Zr12IrPdRh2 (R-3) / ML-r2SCAN meta-GGA / best-axis ρλ 15.5 ×10⁻¹⁶ Ω m²
NiZnPt2 (R-3m) / ML-r2SCAN meta-GGA / best-axis ρλ 7.8 ×10⁻¹⁶ Ω m²
Y3RhNi3 (R-3) / ML-r2SCAN meta-GGA / best-axis ρλ 20.6 ×10⁻¹⁶ Ω m²
MgRhSn (Pnma) / ML-r2SCAN meta-GGA / best-axis ρλ 10.9 ×10⁻¹⁶ Ω m²
Nb8Co (I4/mmm) / ML-r2SCAN meta-GGA / best-axis ρλ 7.1 ×10⁻¹⁶ Ω m²
Zn3Fe7In2 (R-3m) / ML-r2SCAN meta-GGA / best-axis ρλ 12.1 ×10⁻¹⁶ Ω m²
ordered LaIn0.5Ga0.5Pt2 (P4/mmm) / ML-r2SCAN meta-GGA / best-axis ρλ 13.2 ×10⁻¹⁶ Ω m²
YTiCSb (P-3m1) / ML-r2SCAN meta-GGA / best-axis ρλ 11.0 ×10⁻¹⁶ Ω m²
Zn2In5Ga3 (P-4m2) / ML-r2SCAN meta-GGA / best-axis ρλ 9.0 ×10⁻¹⁶ Ω m²
Zr2BiZn (P4/mmm) / ML-r2SCAN meta-GGA / best-axis ρλ 13.0 ×10⁻¹⁶ Ω m²
ZrSc2AuN (P4/mmm) / ML-r2SCAN meta-GGA / best-axis ρλ 18.4 ×10⁻¹⁶ Ω m²
Fe2Rh5Ir2 (C2/m) / ML-r2SCAN meta-GGA / best-axis ρλ 10.6 ×10⁻¹⁶ Ω m²